Estimates, from a fitted model

Table. ML-estimated lattice part of the thermal conductivity [W/(m K)].
La0.8188Be0.0712Fe4Sb12.02: 1.47
LaPdBi3: 1.07
BiRuY: 3.65
BaMg2As2: 5.1
Eu0.9504Ca0.0096Fe4P11.94: 9.8
GdNi0.72Bi1.86Sb0.05: 1.54
YbMg2Gd2: 2.81
Sb2PI: 1.21